| crystal | space group | case | theory | remark | result |
|---|---|---|---|---|---|
| Cu(111) on Mg-ended KMgF3(001) (cubic perovskite structure) | - | - | ML-r²SCAN+rVV10 with HSE06 band edges | - | n-type barrier height 4.87 eV |
| Cd₃InCO₆ | #55 | - | ML-r2SCAN meta-GGA | - | estimated bandgap 0.00 eV |
| CaZn₂Si₃(1 0 0) surface | #12 | - | an ML model of the study of adsorption in HSE06 (starting from r²SCAN's structures) | - | energy of sulfur adsorption with the Heyd–Scuseria–Ernzerhof (HSE06) functional -1.51 eV |
| CaPb₂F₆ | #14 | at T = 300 K | ML-r²SCAN+rVV10 | - | lattice thermal conductivity κl in the absence of isotopic disorder 0.96 W/(m K) |
| Y8AlCo4Bi4Rh2 | Im-3 | (100) surface | ML-r2SCAN meta-GGA | - | surface formation energy 1.15 J m⁻² |
| amorphous Mo44Ge32Mg24 oxide | - | - | ML-r2SCAN meta-GGA | a learned potential made the glass | formation energy -2.38 eV atom⁻¹ |
| CaMgZn₂Sn₂N₄ | #14 | - | ML-HSE06 with spin-orbit coupling where it matters, averaged at 300 K, over all directions | - | avg. mh* at the HSE06 level 0.68 m_0 |
| Ce₃MnTlGa₂Ag₂S₁₁ | #1 | - | ML-HSE06 hybrid DFT | - | optical dielectric constant 6.91 |
| HgWO₄ | #15 | at T = 300 K | ML-r2SCAN meta-GGA | - | lattice thermal conductivity κl in the absence of isotopic disorder 3.3 W/(m K) |
| a-Ga₀.₆₆In₀.₁₉W₀.₁₅O₁.₇₂₅ | - | - | ML-r²SCAN+rVV10 | a learned potential made the glass | formation energy -2.01 eV atom⁻¹ |
| Al₂Ge₇Se(1 1 8) surface | #119 | - | ML-r²SCAN+rVV10 | - | surface formation energy 1.10 J m⁻² |
| junction between CdS₁₋ₓSeₓ (x = 0.875) and AlₓGa₁₋ₓSb (x = 0.125) on GaSb(001) | - | - | ML-HSE06 + SOC | this method failed a lab check | valence band offset of the first layer with respect to the second layer -1.43 eV |